# ML estimates for real and hypothetical materials (not simulated directly)

compound & space group & case & functional & remark & (0/1−) level relative to the valence band maximum [eV] \\
\hline
BaZn2(BO3)2 & P212121 & Zn vacancy & ML-r2SCAN with HSE06 band edges & further charges may be stable & 1.42 \\
GeSiS4 & I-4 & I on Ge's site & ML-r2SCAN with HSE06 band edges & further charges may be stable & 2.09 \\
Cu2InAlTe4 & I-4 & Mg on Al's site & ML-DFT-HSE06 & further charges may be stable & 0.05 \\
ZnIn$_2$HfAs$_4$ & I-42m, No. 121 & vacancy on the hafnium sublattice (VHf) & ML-r2SCAN with HSE06 band edges & further charges may be stable & 0.95 \\